- orthorhombic AgAsPtTe₂ (space group Cmc2₁): ML-DFT-r2SCAN formation energy -0.21 eV/atom
- HfCrRuAl (space group F-43m): ML-DFT-r2SCAN formation energy -0.58 eV/atom
- monoclinic CdIr₃La₆ (space group P2₁/m): ML-r²SCAN+rVV10 formation energy -0.61 eV/atom
- trigonal CNO₃ (space group P3̄m1): ML-DFT-r2SCAN formation energy -0.39 eV/atom